Rough figures, taken from calculations and perturbed at random

| Formula | Symmetry | System | Method | Remark | Result |
|---|---|---|---|---|---|
| Y3Al5O12 | Ia-3d | interstitial Mo diffusion, garnet, charge +2, unpaired electrons: 2 | approximate HSE06 | - | hopping barrier for long-range diffusion (in all three dimensions) 1.21 eV |
| TiO2 | P42/mnm | N migration by the interstitial mechanism, rutile, charge +3 | approximate r2SCAN | - | diffusion barrier (in all three dimensions) 1.17 eV |
| Ag | Fm-3m | Cr hopping via vacancies, fcc, on Ag's site, paired with a vacancy of Ag | approximate r2SCAN | - | long-range migration barrier (in all three dimensions) 0.23 eV |
| Ge | Fd-3m | +1 state of diffusing Au interstitials, diamond-cubic | approximate r2SCAN | - | hopping barrier for long-range diffusion (in all three dimensions) 0.28 eV |
| La2O3 | P-3m1 | migration of interstitial In, hexagonal, charge +3 | approximate HSE06 | The lowest form's or the saddle's largest moves, in the smaller cell and then in HSE06, add up to over 0.8 Å, so HSE06's value is less sure | long-range migration barrier (within the (0 0 1) plane) 1.33 eV |
| Al2O3 | R-3c | vacancy-mediated Cl diffusion, corundum, on O's site, paired with a vacancy of O, charge +3 | approximate HSE06 | - | migration barrier (in all three dimensions) 2.05 eV |
| BN | F-43m | interstitial Ca carrying total charge +2, zinc-blende | approximate r2SCAN | In r2SCAN a form with the displaced host atom further from the guest, or the host further rearranged, lies up to 0.3 eV below the lowest compact form | migration enthalpy (in all three dimensions) 2.41 eV |
| ZrO2 | P21/c | Ga_Zr-V_Zr pair with charge -5, monoclinic | approximate r2SCAN | The guest and the vacancy have formal charges of one sign, so they may repel, and be kept together only by the definition | long-range migration barrier (along [0 1 0]) 2.7 eV |
| wurtzite BeO | - | As_i^-1 | approximate r2SCAN | - | hopping barrier for long-range diffusion (in all three dimensions) 1.2 eV |
| GaN | - | W interstitial, q = +2, wurtzite, unpaired electrons: 2 | approximate r2SCAN | - | long-range migration barrier (within the (0 0 1) plane) 0.89 eV |
| bulk 2H-WS2 | - | interstitial Ge atom carrying total charge 0 | approximate HSE06 | r2SCAN's barrier changed by -0.12 eV from the smaller supercell to the larger, so it may not be converged in the cell's size | kinetic barrier to long-range diffusion (within the (0 0 1) plane) 0.36 eV |
| bixbyite Y2O3 | - | Au_i(+1) | approximate r2SCAN | - | long-range migration barrier (in all three dimensions) 0.92 eV |